Estimates, from a fitted model

# ML-estimated T_m [K]; ML-estimated atomic volume Ω [Å³]
ReGa2 = 1608 16.04
Lu2Te3 = 1809 32.6
I7InTe = 530 42.7
SiAu (Pm-3m, cubic) = 829 16.76
Tl9SbS6 = 707 27.8
Fe0.5Cd0.5S (P213, cubic) = 1439 21.3
LuBr3 = 1227 33.2
ZrFe3 = 1724 14.02
MgTi2S5 = 1424 19.24
CeNa8O6 (R-3, rhombohedral) = 1275 14.23
Rb8CeO6 (R-3, rhombohedral) = 1089 23.4
Rb2Sn(AsSe3)2 = 761 30.0
ErAl3Ga7 = 804 18.19
Fm-3m K3AuBr6 = 662 34.3
SAsBr3 = 335 30.8
Gd3Y2LuNb2O14 = 2226 13.31
Li15O4 = 856 12.89
CsNi2S2 = 1278 21.5
ordered YTl3Te4.5S1.5 = 911 31.5
YLiOSe = 1717 17.20
Ni0.3Au0.7 = 1256 15.07
Mo3As5 = 1644 16.90
Pr2Si5 = 1498 19.77
SrAs = 1628 30.7
BrF = 250 21.9
Y6Ge4O17 = 2062 13.94
MnAl6Zn3O14 = 1921 9.66
LiTa4ReO14 = 1609 12.55
SeI4 = 382 40.2
Nd26Mg8In9 (P4/mbm, tetragonal) = 1135 30.3
ORu = 1683 10.70
RhEr4H4 = 1335 15.31